ML-r2SCAN+rVV10 with HSE06 band edges predicts that Pd(111) on top of Li-ended LiAlO2(101) has an n-type barrier height of 3.38 eV.
ML-r2SCAN+rVV10 with HSE06 band edges gives Au(111) on top of SnO2(100) an n-type barrier height of -0.34 eV.
ML-r2SCAN+rVV10 with HSE06 band edges gives TiN(001) on HfGeO4(112) (scheelite structure) an n-type barrier height of 2.24 eV.
ML-r2SCAN+rVV10 with HSE06 band edges predicts that Na(110) on top of Ta2O5(110) has an n-type barrier height of 0.60 eV.
ML-r2SCAN+rVV10 with HSE06 band edges predicts that In(101) on top of MgF2(101) has an n-type barrier height of 2.68 eV.
ML-r2SCAN+rVV10 with HSE06 band edges gives Y(0001) on ZnTiO3(0001) (ilmenite structure) an n-type barrier height of 0.74 eV.
ML-r2SCAN+rVV10 with HSE06 band edges predicts that Hf(0001) on top of MgTiO3(10−14) has an n-type barrier height of 0.71 eV.
ML-r2SCAN+rVV10 with HSE06 band edges gives Tl(0001) on top of CaF2(111) an n-type barrier height of 3.21 eV.
ML-r2SCAN+rVV10 with HSE06 band edges predicts that Sb(0001) on top of baddeleyite-type ZrO2(−111) has an n-type barrier height of 1.68 eV.
ML-r2SCAN+rVV10 with HSE06 band edges gives Ti(0001) on top of YF3(001) an n-type barrier height of 3.09 eV.
ML-r2SCAN+rVV10 with HSE06 band edges gives Sc(0001) on NaCl(001) (rock salt structure) an n-type barrier height of 1.24 eV.
ML-r2SCAN+rVV10 with HSE06 band edges predicts that Tl(0001) on top of SrMoO4(112) has an n-type barrier height of 0.81 eV.